ML-r²SCAN+rVV10 with HSE06 band edges gives a hexagonal Co(0001)/trigonal BaMg2P2(10-11) Schottky contact (remark: this method failed a lab check) an n-SBH of 0.18 eV.
ML-r²SCAN+rVV10 with HSE06 band edges gives a tetragonal YB4(110)/trigonal MgO2H2(0001) Schottky contact (remark: this method failed a lab check) an n-SBH of 1.59 eV.
ML-r²SCAN+rVV10 with HSE06 band edges gives Fm-3m Cu(110) on R-3m MgAl2Se4(0001) (remark: this method failed a lab check) an n-SBH of 0.20 eV.
ML-r²SCAN+rVV10 with HSE06 band edges predicts that a TiSi2(010) (Fddd)/ZnAs3(110) (I4/mcm) Schottky contact (remark: this method failed a lab check) has an n-SBH of 0.59 eV.
ML-r²SCAN+rVV10 with HSE06 band edges predicts that a hexagonal Pd2Si(0001)/hexagonal ZnO(11-20) Schottky contact (remark: this method failed a lab check) has an n-SBH of 0.15 eV.
ML-r²SCAN+rVV10 with HSE06 band edges predicts that a monoclinic MoTe2(001)/rhombohedral B6P(01-12) Schottky contact (remark: this method failed a lab check) has an n-SBH of 1.02 eV.
ML-r²SCAN+rVV10 with HSE06 band edges predicts that Fm-3m ScSe(100) on I-42d CuGaS2(110) (remark: this method failed a lab check) has an n-SBH of 0.86 eV.
ML-r²SCAN+rVV10 with HSE06 band edges predicts that a hexagonal Ti3Al(10-10)/hexagonal SrAgP(10-10) Schottky contact (remark: this method failed a lab check) has an n-SBH of 0.87 eV.
ML-r²SCAN+rVV10 with HSE06 band edges gives a hexagonal MnSb(10-10)/orthorhombic SrZrO3(001) Schottky contact (remark: this method failed a lab check) an n-SBH of 1.26 eV.
ML-r²SCAN+rVV10 with HSE06 band edges gives a cubic YAg(100)/cubic BeSe(110) Schottky contact (remark: this method failed a lab check) an n-SBH of 0.99 eV.
ML-r²SCAN+rVV10 with HSE06 band edges gives a monoclinic Co2Al9(101)/monoclinic P2O5(001) Schottky contact (remark: this method failed a lab check) an n-SBH of 1.35 eV.
ML-r²SCAN+rVV10 with HSE06 band edges predicts that a tetragonal Hf5Te4(110)/orthorhombic BaTiO3(010) Schottky contact (remark: this method failed a lab check) has an n-SBH of 0.15 eV.
ML-r²SCAN+rVV10 with HSE06 band edges predicts that a cubic Rh(110)/InSe(0001) (P-6m2) Schottky contact (remark: this method failed a lab check) has an n-SBH of 0.25 eV.
ML-r²SCAN+rVV10 with HSE06 band edges predicts that Pm-3m ZrRu(100) on I4/mmm Tb2O2Te(103) (remark: this method failed a lab check; 4f levels left out) has an n-SBH of 0.43 eV.
ML-r²SCAN+rVV10 with HSE06 band edges predicts that a cubic YPd3(110)/monoclinic MgWO4(010) Schottky contact (remark: this method failed a lab check) has an n-SBH of 0.47 eV.
ML-r²SCAN+rVV10 with HSE06 band edges predicts that Fm-3m LaMg3(111) on Fd-3m ZnAl2O4(100) (remark: this method failed a lab check) has an n-SBH of 1.74 eV.